Estimates, from a fitted model

Columns: ML-estimated fusion temperature [K]; ML-estimated compression modulus [GPa]; ML-estimated room-temperature thermal conductivity [W/(m K)]; ML-estimated elastic modulus E [GPa]
Pt4B5 1443 246 21.2 192
MgZn5 791 68 60 106
Cu2SiO4 1477 96 5.4 143
Sr(BrO3)2 776 31.9 1.63 41.7
HfMg2O4 2356 147 5.4 226
HgSb2 567 38.0 10.8 42.6
AgCuF3 889 65 1.39 51
NaTe3 653 17.9 1.01 24.1